At the ML-r²SCAN+rVV10 level, non-crystalline 88SnO2-12ZnO (mol%) (remark: a learned potential made the glass) shows a formation energy per atom of -1.72 eV atom⁻¹.